Machine-learning estimates, not calculations

With ML-estimated r2SCAN+rVV10, we obtain for the cubic BN (110)/ZnTe (110) interface a work per unit area to separate the interface into two free surfaces of 0.27 J/m².
Calculations on the LaMg<sub>2</sub> (100)/TiPtGe (100) interface with ML-estimated r2SCAN+rVV10 (remark: this method failed a lab check: work of separation) yield a work per unit area to separate the interface into two free surfaces of 2.78 J/m².
With ML-estimated r2SCAN+rVV10, we obtain for the Pt<sub>2</sub>B (0001)/NiSi (011) interface a work per unit area to separate the interface into two free surfaces of 3.42 J/m².
Calculations on I41/amd Mo2N(001) on P4/nmm AgLaOS(102) with ML-estimated r2SCAN+rVV10 (remark: this method failed a lab check: work of separation) yield a work per unit area to separate the interface into two free surfaces of 1.65 J/m².